{"compound": "Hf₅Ru₄Ag intermetallic", "space_group": "No. 123", "method": "ML-DFT-r2SCAN", "imaginary dielectric function ε_2 (interband only) at 1.5 eV": 25}
{"compound": "InRh3", "space_group": "P63/mmc", "method": "ML-DFT-r2SCAN", "imaginary dielectric function ε_2 (interband only) at 1.5 eV": 40}
{"compound": "Hf₂PtZn intermetallic", "space_group": "No. 123", "method": "ML-DFT-r2SCAN", "imaginary dielectric function ε_2 (interband only) at 1.5 eV": 26}
{"compound": "Nb₄PdSi (niobium palladium silicide)", "space_group": "No. 124", "method": "ML-DFT-r2SCAN", "imaginary dielectric function ε_2 (interband only) at 1.5 eV": 37}